GdBi2O4I in P4/mmm, I(O) defect, in the growth that favours it most by ML-r2SCAN with HSE06 band edges (remark: further charges may be stable) => formation energy with Fermi level in mid gap 4.14 eV
GeO2 in P42/mnm, V(O) defect, in the growth that favours it most by ML-r2SCAN with HSE06 band edges (remark: further charges may be stable) => formation energy with Fermi level in mid gap 0.99 eV
HfZr3Sn4O12 in P1, Sn vacancy, in the growth that favours it most by ML-r2SCAN with HSE06 band edges (remark: further charges may be stable) => formation energy with Fermi level in mid gap 0.60 eV
BaS2 in C2/c, P on S's site, in the growth that favours it most by ML-r2SCAN+rVV10 with HSE06 band edges (remark: further charges may be stable) => formation energy with Fermi level in mid gap 3.24 eV
N2SeS2O2 in C2/c, As(S) defect by an ML model of the study of a defect (r2SCAN+rVV10, against HSE06's band edges) (remark: further charges may be stable) => defect's formation energy in mid-gap, under the growth that favours it 2.07 eV
Sb2GeTe4 in C2/m, Ge(Sb) defect by an ML model of the study of a defect (r2SCAN+rVV10, against HSE06's band edges) (remark: further charges may be stable) => defect's formation energy in mid-gap, under the growth that favours it -0.24 eV
NdAlO3 in I4/mcm, Zr(i) defect by an ML model of the study of a defect (r2SCAN, against HSE06's band edges, with one trapped carrier's self-interaction removed) (remark: further charges may be stable) => defect's formation energy in mid-gap, under the growth that favours it 4.81 eV
Nd7Nb3O18 in P1, Nb vacancy, in the growth that favours it most by ML-r2SCAN with HSE06 band edges (remark: further charges may be stable) => formation energy with Fermi level in mid gap 2.91 eV
Ba3SbN in P63/mmc, S(Ba) defect, in the growth that favours it most by ML-r2SCAN+rVV10 with HSE06 band edges (remark: further charges may be stable) => formation energy with Fermi level in mid gap 2.58 eV
LaCuTeSe in P21/c, Cu on La's site, in the growth that favours it most by ML-r2SCAN with HSE06 band edges (remark: further charges may be stable) => formation energy with Fermi level in mid gap 1.25 eV
Ba3Y2O6 in I4/mmm, Cl(O) defect, in the growth that favours it most by ML-r2SCAN with HSE06 band edges (remark: further charges may be stable) => formation energy with Fermi level in mid gap 0.03 eV
α-GaGeTe, H(i) defect, in the growth that favours it most by ML-r2SCAN+rVV10 with HSE06 band edges (remark: further charges may be stable) => formation energy with Fermi level in mid gap 1.56 eV
SmBi2O4Br in P4/mmm, Zr(Sm) defect by an ML model of the study of a defect (r2SCAN, against HSE06's band edges, with one trapped carrier's self-interaction removed) (remark: further charges may be stable) => defect's formation energy in mid-gap, under the growth that favours it -0.55 eV
HgZnS2 in Pmn21, N on S's site, in the growth that favours it most by ML-r2SCAN with HSE06 band edges (remark: further charges may be stable) => formation energy with Fermi level in mid gap 3.54 eV
GaIn<sub>2</sub>Cu<sub>3</sub>Se<sub>6</sub> in #5, Cu-site Sm by an ML model of the study of a defect (r2SCAN, against HSE06's band edges) (remark: further charges may be stable) => defect's formation energy in mid-gap, under the growth that favours it 2.00 eV
GeSb4S7 in P21/m, Te on Sb's site, in the growth that favours it most by ML-r2SCAN+rVV10 with HSE06 band edges (remark: further charges may be stable) => formation energy with Fermi level in mid gap 0.57 eV
GeO in Pca21, Cl(O) defect, in the growth that favours it most by ML-r2SCAN+rVV10 with HSE06 band edges (remark: further charges may be stable) => formation energy with Fermi level in mid gap 2.04 eV
Ba3SrO4 in Cmmm, N(O) defect, in the growth that favours it most by ML-r2SCAN with HSE06 band edges (remark: further charges may be stable) => formation energy with Fermi level in mid gap 1.16 eV
CdBa3Se4 in I-42m, Se on Ba's site, in the growth that favours it most by ML-r2SCAN with HSE06 band edges (remark: further charges may be stable) => formation energy with Fermi level in mid gap 1.38 eV
TlCr2PaO8 in C2/m, V(Pa) defect, in the growth that favours it most by ML-r2SCAN with HSE06 band edges (remark: further charges may be stable) => formation energy with Fermi level in mid gap 3.86 eV
SiAs4Se8 in F-43m, Sn(As) defect, in the growth that favours it most by ML-r2SCAN+rVV10 with HSE06 band edges (remark: further charges may be stable) => formation energy with Fermi level in mid gap 0.42 eV
Cd5ZnO6 in C2/m, Cl(i) defect by an ML model of the study of a defect (r2SCAN, against HSE06's band edges) (remark: further charges may be stable) => defect's formation energy in mid-gap, under the growth that favours it 3.39 eV
Ca3ScAs3 in Cmce, Zr(Sc) defect by an ML model of the study of a defect (r2SCAN+rVV10, against HSE06's band edges) (remark: further charges may be stable) => defect's formation energy in mid-gap, under the growth that favours it 0.39 eV
CuPt2S4 in P2/m, I(S) defect, in the growth that favours it most by ML-r2SCAN with HSE06 band edges (remark: further charges may be stable) => formation energy with Fermi level in mid gap 1.73 eV
CsErCdTe3 in Cmcm, Pd on Er's site, in the growth that favours it most by ML-r2SCAN+rVV10 with HSE06 band edges (remark: further charges may be stable) => formation energy with Fermi level in mid gap 1.00 eV
LiNb3O8 in C2/c, Li on Nb's site, in the growth that favours it most by ML-r2SCAN with HSE06 band edges (remark: further charges may be stable) => formation energy with Fermi level in mid gap 3.57 eV
Zn3BeSe4 in P-43m, Lu on Zn's site, in the growth that favours it most by ML-r2SCAN with HSE06 band edges (remark: further charges may be stable) => formation energy with Fermi level in mid gap 1.39 eV
Sc2O2S in P-3m1, Te(S) defect, in the growth that favours it most by ML-r2SCAN with HSE06 band edges (remark: further charges may be stable) => formation energy with Fermi level in mid gap 1.30 eV
Ag2In2Se3S in C2, As(S) defect, in the growth that favours it most by ML-r2SCAN+rVV10 with HSE06 band edges (remark: further charges may be stable) => formation energy with Fermi level in mid gap 1.07 eV
As2O3 in Pccn, N(O) defect by an ML model of the study of a defect (r2SCAN+rVV10, against HSE06's band edges, with one trapped carrier's self-interaction removed) (remark: further charges may be stable) => defect's formation energy in mid-gap, under the growth that favours it 2.00 eV
ZnH28C25N6O6 in Pm, N(H) defect, in the growth that favours it most by ML-r2SCAN with HSE06 band edges (remark: further charges may be stable) => formation energy with Fermi level in mid gap 0.65 eV
BaIr4Se8 in C2/m, Ba vacancy, in the growth that favours it most by ML-r2SCAN with HSE06 band edges (remark: further charges may be stable) => formation energy with Fermi level in mid gap 0.65 eV